Surrogate-model predictions

crystal	theory	remark	work of separation [J/m^2]
film of cubic LaSe(100) on orthorhombic PbZrO3(001)	estimated r2SCAN+rVV10	this method failed a lab check: work of separation	2.13
film of B2 VTc(100) on tetragonal Sr2Nb5O9(001)	estimated r2SCAN+rVV10	-	4.21
Pb(111)/BeO(10−10) (wurtzite structure) interface	estimated r2SCAN+rVV10	this method failed a lab check: a work of adhesion's change between two substrates	0.4
film of hexagonal LiPd(10-10) on hexagonal InGaO3(11-20)	estimated r2SCAN+rVV10	this method failed a lab check: work of separation	2.08
film of cubic LaRu2(110) on cubic ZrMo2(110)	estimated r2SCAN+rVV10	-	5.39
film of MoSi2-type TaNi2(112) on tetragonal MgF2(110)	estimated r2SCAN+rVV10	this method failed a lab check: work of separation	0.87
Pm-3m SrMg(100) on I-4 ZnIn2Se4(001)	estimated r2SCAN+rVV10	this method failed a lab check: work of separation	2.21
film of hexagonal NiSb(0001) on rhombohedral AlF3(10-14)	estimated r2SCAN+rVV10	this method failed a lab check: work of separation	0.8
film of orthorhombic NiGe(101) on cubic LaZn(110)	estimated r2SCAN+rVV10	-	2.64
film of tetragonal Cu2ZnSiTe4(001) on orthorhombic Rh2S3(100)	estimated r2SCAN+rVV10	-	0.98
film of tetragonal InBi(001) on bcc V(110)	estimated r2SCAN+rVV10	-	1.96
film of L12 ThRh3(111) on cubic ScAl3(111)	estimated r2SCAN+rVV10	-	4.01